Neural-network predictions for real and hypothetical materials (not first-principles results)

| formula | space group | method | result |
|---|---|---|---|
| Eu3O13Zn2 | #191 | ML-r2SCAN meta-GGA | longitudinal sound velocity vL 4.85 km s⁻¹ |
| C3H8ClNaO6S | P21/c | ML-r2SCAN + SOC | conduction-band spin splitting Δc 0.0 meV |
| Pb4HfO6 | #9 | ML-r2SCAN meta-GGA | maximum shear piezoelectric coefficient d 37 pC/N |
| Er3NiAl3 | #12 | ML-r2SCAN meta-GGA | elastic constant C12 56 GPa |